# A fitted model's guesses for real and hypothetical materials

* triclinic Cs$_2$F$_{12}$Fe$_3$Na in P$\bar{1}$, triclinic: ML-HSE06 predicted energy gap 4.65 eV